{"compound": "Ti₂Be₅MoN₈", "space_group": "Aea2, No. 41", "method": "ML-r2SCAN shifted to the HSE06 gap", "nc(589 nm)": 2.7}